Surrogate-model predictions

At the ML-predicted HSE06 level, a complex of a single Ni interstitial and an extra Cu atom between lattice sites at nearest-neighbour separation in alpha-quartz GeO2 in P3121 shows a stabilization energy of the pair in Cu_i(+1) + Ni_i(+1) → Cu_i–Ni_i(+2) of -0.53 eV. At the ML-estimated HSE06 level, Li on the Hf sublattice and the Be_Hf substitutional defect on neighbouring sites in baddeleyite-type HfO2 shows a binding energy, neutral complex from neutral partners of 1.58 eV. At the estimated HSE06 level, a nearest-neighbor pair of platinum in place of one carbon atom and a silver atom occupying a carbon site in 4H-SiC shows a binding energy (positive if they attract) (Ag_C(+1) + Pt_C(+2) → Ag_C–Pt_C(+3)) of 1.14 eV. At the estimated HSE06 level, the nearest-neighbour configuration of a single Ga atom replacing Sc and Zr at a site normally held by Sc in cubic Sc2O3 in Ia-3 shows an association energy for Ga_Sc(+1) + Zr_Sc(+1) → Ga_Sc–Zr_Sc(+2) of -0.13 eV. At the ML-predicted HSE06 level, a Cu_i interstitial beside Na replacing a Hf atom in Hf0.5Zr0.5O2 in hafnia's polar orthorhombic form, with Hf and Zr in alternate (001) planes shows a binding energy of the complex formed via Na_Hf(-3) + Cu_i(-1) → Na_Hf–Cu_i(-4) of 0.16 eV. According to estimated HSE06, N on Ge's site next to O on Ge's site in SiGe, ordered as zinc blende (the real alloy is random) has a binding energy of the pair in charge state 0 of 1.09 eV. At the ML-HSE06 level, the nearest-neighbour pair of F at an interstitial site and the Br_O substitutional defect in β-Ga2O3 shows a binding energy of the +1 complex of 0.27 eV. At the ML-estimated HSE06 level, the 1NN complex of an extra N atom between lattice sites with Be occupying one Zr site in monoclinic ZrO2 shows a binding energy, neutral complex from neutral partners of 4.46 eV.